Note that the room-temperature ML-estimated energy gap of Lu2 Nb1 Nd1 O8 Rb2 is 4.09 electron volts.